Task: estimate the ML-r²SCAN result for gadolinium scandium oxide (Imma, no. 74).
Answer: estimated bandgap 4.1 eV

Task: estimate the ML-r²SCAN result for Co-B-Zr glass (23 at.% B and 17 at.% Zr, balance Co) (remark: a learned potential made the glass; the modulus is about 15% above a fully relaxed glass's).
Answer: Young's modulus E 168 GPa

Task: estimate the ML-GGA-PBEsol result for Zr3Ta6Ti6N11 (P-4m2).
Answer: bulk modulus B0 278 GPa

Task: estimate the ML-r²SCAN result for amorphous hafnium silicate with a crystalline TaAlC2 metal gate (remark: a learned potential made the glass).
Answer: rigid work of separation 1.4 J m-2

Task: estimate the ML-r2SCAN+rVV10 result for AlZnY6 (I4/mmm, no. 139).
Answer: estimated bandgap 0.0 eV

Q: What does ML-r2SCAN+rVV10 give for amorphous Se-Sb (36 at.% Sb, balance Se) (remark: a learned potential made the glass)?
A: The Young's modulus E is 20 GPa.

Task: estimate the ML-r2SCAN with HSE06 band edges result for a Cd-on-Sn antisite in ordered CdSn0.5Si0.5P2 (I-4, no. 82) (in the growth regime where the defect forms most readily) (remark: further charges may be stable).
Answer: formation energy with the Fermi level at midgap 1.0 eV

Task: estimate the ML-r2SCAN+rVV10 with HSE06 band edges result for the TiRe(110)/beryllium selenide (110) contact (remark: this method failed a lab check).
Answer: barrier height ΦBn 1.2 eV

Task: estimate the ML-r2SCAN with HSE06's shift result for amorphous lead zirconium titanium aluminum oxide (Zr/(Pb+Zr+Ti+Al) = 0.24, Ti/(Pb+Zr+Ti+Al) = 0.09, Al/(Pb+Zr+Ti+Al) = 0.08) (remark: a learned potential made the glass; this method failed a lab check).
Answer: estimated optical band gap Eg from the Tauc plot 3.1 eV

Q: What does ML-r²SCAN give for amorphous zirconia with a Lu3Zr metal gate, with 2 interfacial O atoms per nm² (remark: a learned potential made the glass; this method failed a lab check)?
A: The effective work function is 3.5 eV.

Task: estimate the ML model of a dielectric-dependent hybrid with spin–orbit coupling result for the β-AlInxGa1−xO3 (x = 0.5)/β-Al0.25In0.5Ga1.25O3 heterojunction, pseudomorphic on β-Ga2O3(−201) (remark: this method failed a lab check).
Answer: valence-band offset (first layer minus the second layer) -0.2 eV

Task: estimate the ML-r2SCAN+rVV10 with HSE06 band edges result for the nickel monoaluminide (111)/silver gallium sulfide (101) contact (remark: this method failed a lab check).
Answer: barrier height ΦBn 0.8 eV

Q: What does ML-r²SCAN give for an amorphous SiO2–HfO2 dielectric stack incorporating a layer of Mg–Ti–O with cation fractions of 50% Mg and 50% Ti (remark: a learned potential made the glass; this method failed a lab check; the HfO2 is largely crystalline)?
A: The change in threshold voltage is -0.18 V.

Q: What does ML-r2SCAN+rVV10 give for BiNa2Rb (Fm-3m, no. 225)?
A: The me* is 0.08 m₀.

Q: What does ML-r2SCAN+rVV10 with HSE06 band edges give for a Se-site vacancy in silver selenogallate (I-42d, no. 122) (remark: further charges may be stable)?
A: The (0/−) CTL above the VBM is 1.2 eV.

Q: What does ML-r²SCAN give for the Fe11MgBa2O20(0 1 0) surface (P2_12_12_1, no. 19)?
A: The surface energy γ is 1.1 J m-2.

Q: What does ML-r²SCAN give for Al2Ba3S6 (C2/c, no. 15)?
A: The r2SCAN high-frequency relative permittivity is 4.4.

Q: What does an ML model of a dielectric-dependent hybrid with spin–orbit coupling give for the CaxPb1−xHfO3 (x = 0.5)/SrZrxTi1−xO3 (x = 0.25) heterojunction, pseudomorphic on CaZrO3(001) (remark: this method failed a lab check)?
A: The conduction-band offset (second layer minus the first layer) is -1.7 eV.

Task: estimate the ML-r2SCAN+rVV10 result for the HfSiS/MoSSe monolayer (S side down) contact.
Answer: unrelaxed W_sep 0.3 J m-2

Q: What does ML-r2SCAN+rVV10 with HSE06 band edges give for a Zn substitutional on As in diarsenic triselenide (P2_1/c, no. 14) (remark: further charges may be stable)?
A: The (+/0) CTL above the VBM is 0.5 eV.

Task: estimate the ML-r²SCAN result for HoHgB5Mo5Rh3 (Pmmm, no. 47) (remark: 4f levels left out).
Answer: estimated bandgap 0.0 eV

Q: What does ML-r²SCAN give for Ni and Si on each other's sites in HfNi2Si (Pnma, no. 62) (charge: 0)?
A: The formation energy of a close antisite pair is 1.9 eV.

Q: What does ML-r2SCAN+rVV10 with HSE06 band edges give for the Ti3AlN(100)/barium trisulfide (001) contact (remark: this method failed a lab check)?
A: The barrier height ΦBn is 0.7 eV.

Q: What does ML-DD-RSH-CAM give for an O-site vacancy in BiVSr2O6 (I4/m, no. 87) (remark: further charges may be stable)?
A: The (+/0) CTL above the VBM is 2.9 eV.

Task: estimate the ML-r²SCAN result for Ni6Ga3Ti3La2 (P-6m2, no. 187).
Answer: estimated bandgap 0.0 eV

Q: What does ML-r2SCAN with HSE06's shift give for amorphous Zr62Hf38 oxynitride with 34% N (remark: a learned potential made the glass; this method failed a lab check)?
A: The estimated optical band gap Eg from the Tauc plot is 3.3 eV.

Task: estimate the ML-r²SCAN result for SnI2O6 (Pa-3, no. 205).
Answer: estimated bandgap 3.1 eV

Q: What does ML-r²SCAN give for SmY2CuNi3Rh2 (P42/mmc)?
A: The electrical resistivity at 300 K is 24 μΩ cm.

Task: estimate the ML-HSE result for Pd2Te2Se (R-3m, no. 166).
Answer: estimated bandgap 0.0 eV

Task: estimate the ML-r2SCAN with HSE06 band edges result for a Cs-site vacancy in Pb4AuCs3 (Pmmn, no. 59) (remark: further charges may be stable).
Answer: (+/0) CTL above the VBM 0.0 eV

Task: estimate the ML-r2SCAN+rVV10 result for amorphous HfBON (26.7 at.% Hf, 13.8 at.% B, 30.4 at.% O and 29.2 at.% N) (remark: a learned potential made the glass).
Answer: formation energy per atom -2.4 eV atom⁻¹

Task: estimate the ML-r²SCAN result for the CuCo2Hf3(1 1 0) surface (P4/mmm, no. 123).
Answer: surface energy γ 2.1 J m-2